Compound, Space group, Case, Theory, Percentage share of four-phonon interactions in the scattering of heat-conducting phonons
Rb2PtI6, No. 225, at 300 K, ML-r2SCAN+rVV10, 24.6
Bi2CoCrO6, No. 148, at 300 K, ML-r2SCAN+U, 15.6
MgBaF4, P21/c, at 300 K, ML-r2SCAN+U, 12.9
Na3Mn3NbP4O17, No. 1, at 300 K, ML-r2SCAN+U, 19.3